Properties predicted by machine learning for real and hypothetical materials (not simulated directly):

Formula, Functional, Remark, Static k value
amorphous Si54Al26Zr11Co9 oxynitride with 39% N, ML-r²SCAN, a learned potential made the glass, 9.2
amorphous Sc64Ta36 oxide, ML-r²SCAN, a learned potential made the glass, 20.7
glassy Ti₀.₇₆Zr₀.₂₄O₂, ML-r²SCAN, a learned potential made the glass, 29.8
glassy Si₄₆Te₄₅Se₉, ML-r²SCAN, a learned potential made the glass, 10.3
glassy Ta₀.₈₇Si₀.₁₃OxNy (N/(N+O) = 0.48), ML-r²SCAN, a learned potential made the glass, 22.3
glassy Zn₄₁Sb₃₇As₂₂, ML-r²SCAN, a learned potential made the glass, 24.5
glassy Te₄₄Se₃₃As₂₃, ML-r²SCAN, a learned potential made the glass, 21.4
"glassy SiO₂-La₂O₃ (30.7 mol% La₂O₃, balance SiO₂)", ML-r²SCAN, a learned potential made the glass, 13.3
amorphous Si92La8 oxynitride with 30% N, ML-r²SCAN, a learned potential made the glass, 6.73
amorphous Zr54Sc46 oxide, ML-r²SCAN, a learned potential made the glass, 22.8
amorphous Si74W21Mo5 oxynitride with 50% N, ML-r²SCAN, a learned potential made the glass, 8.7
amorphous Zn68Si28Hf4 oxide, ML-r²SCAN, a learned potential made the glass, 10.1
"glassy ZrO₂-Nb₂O₅-TiO₂-SiO₂ (10.5 mol% Nb₂O₅, 9.9 mol% TiO₂ and 9.9 mol% SiO₂, balance ZrO₂)", ML-r²SCAN, a learned potential made the glass, 21.5
glassy Si₀.₉Al₀.₁OxNy (N/(N+O) = 0.08), ML-r²SCAN, a learned potential made the glass, 4.33
"glassy ZnO-In₂O₃-GeO₂ (17.6 mol% In₂O₃ and 15.3 mol% GeO₂, balance ZnO)", ML-r²SCAN, a learned potential made the glass, 13.4
glassy Se₄₄Ge₃₁S₁₈Te₇, ML-r²SCAN, a learned potential made the glass, 8.3
glassy Se₄₆S₂₆Al₁₉As₉, ML-r²SCAN, a learned potential made the glass, 8.9
amorphous Hf10S72Se18, ML-r²SCAN, a learned potential made the glass, 6.99
glassy Ge₀.₆₈Al₀.₃₂OxNy (N/(N+O) = 0.35), ML-r²SCAN, a learned potential made the glass, 9.5
glassy B₀.₅₉N₀.₂₈H₀.₀₇Si₀.₀₆ (ρ = 2.801 g/cm³), ML-r²SCAN, a learned potential made the glass, 12.3
glassy Zr₀.₆₂Y₀.₂₃Hf₀.₁₅OxNy (N/(N+O) = 0.13), ML-r²SCAN, a learned potential made the glass, 23.5
glassy P₂O₅/Al₂O₃-doped HfO₂ (3.7 mol% P₂O₅ and 2.1 mol% Al₂O₃), ML-r²SCAN, a learned potential made the glass, 17.1
glassy Ta₂O₅-doped ZnO (20.5 mol% Ta₂O₅), ML-r²SCAN, a learned potential made the glass, 16.3
amorphous In44Zn41Ga15 oxide, ML-r²SCAN, a learned potential made the glass, 14.3